1. monoclinic Rb$_2$CaPaS$_4$ in P2/m: ML-HSE predicted energy gap 2.13 eV
2. triclinic C$_{28}$H$_{16}$Cu$_2$FeN$_{12}$ in P$\bar{1}$, oxygen on the nitrogen site (O$_{N}$): ML-r²SCAN+rVV10 with HSE06 band edges (remark: further charges may be stable) E(1+/0) - E$_{VBM}$ 1.72 eV
3. tetragonal Mg$_4$HgS$_5$ in I$\bar{4}$, for T = 300 K: ML-r²SCAN+rVV10 isotopically pure lattice thermal conductivity 3.8 W m⁻¹ K⁻¹
4. cubic LiNbOsGe in F$\bar{4}$3m: ML-r²SCAN ΔH$_f$ -0.41 eV per atom